These calculated values have been blurred a little, so none is exact.

When phosphorus occupying Ge or Si lattice sites at the interface of Si$_{0.5}$Ge$_{0.5}$ on (111)-oriented silicon (0.65 x 10^14 cm^-2) (remark: the alloy is an ordered stand-in) is treated with approximate r2SCAN, the interfacial segregation energy (Si bulk reference) is about -0.04 eV.
Result for MgS0.9375Se0.0625/Zn0.8125Cd0.1875S0.3125Se0.6875 on GaAs(001), approximate HSE06 + spin-orbit coupling level, conduction band lineup (Zn$_{0.8125}$Cd$_{0.1875}$S$_{0.3125}$Se$_{0.6875}$ measured from MgS$_{0.9375}$Se$_{0.0625}$): about -0.59 eV.
The value we adopt for the approximate HSE06 (−1/0) acceptor level below the conduction band of the N$_{O}$–Al$_{Ge}$ pair in alpha-quartz GeO$_{2}$ is about 2.6 eV.
Evaluating the conduction band lineup (CdBr$_{2}$ measured from MoSi$_{2}$N$_{4}$) for a vertical cadmium bromide/MoSi$_{2}$N$_{4}$ heterostructure of monolayers with approximate r²SCAN+rVV10 with HSE06 band edges gives 0.13 eV.
Property: energy for Si-site substitution in the second atomic layer of Si with respect to the main interfacial site; system: carbon occupying Ge or Si lattice sites at the interface of Si$_{0.5}$Ge$_{0.5}$ on (001)-oriented silicon (1.69 x 10^14 cm^-2) (remark: the alloy is an ordered stand-in); approximate HSE06 value: about -0.04 eV.
The approximate HSE06 + spin-orbit coupling value of the segregation energy ΔE$_{seg}$ vs. bulk for substitutional S on Si site 1 (2 Ti and 5 Si neighbors) in layer 1 of the a-Ti$_{0.62}$Si$_{0.38}$/Si interface (sample 2) is about -1.3 eV.
If approximate r²SCAN+rVV10 with HSE06 band edges is used for a vertical WSi$_{2}$N$_{4}$/CdPSe$_{3}$ heterostructure of monolayers, the resulting conduction band lineup (WSi$_{2}$N$_{4}$ measured from CdPSe$_{3}$) is 0.31 eV.
For a system consisting of the N$_{i}$–Si$_{Ga}$ pair in α-GaN, the approximate HSE06 binding energy of the complex (positive = bound) for E$_{F}$ at midgap is about 0.3 eV.
Estimated valence band lineup (PtSe$_{2}$ measured from WSe$_{2}$) for a vertical tungsten diselenide/platinum diselenide heterostructure of monolayers (remark: this method failed a lab check: barrier for holes) (approximate r²SCAN+rVV10 with HSE06 band edges): about -0.51 eV.
Entry for the O$_{F}$–O$_{F}$ pair in cubic CaF$_{2}$ (Fm$\bar{3}$m): approximate HSE06 binding energy of the complex (positive = bound) for neutral pair from neutral constituents = 1.28 eV.
